Compound; Method; Remark; Electron barrier from the first layer into the second [eV]
In₀.₅Ga₀.₅As₀.₉₃₇₅P₀.₀₆₂₅/ZnSe heterojunction grown on InP(001); ML-HSE06 with spin–orbit coupling; this method failed a lab check; 0.54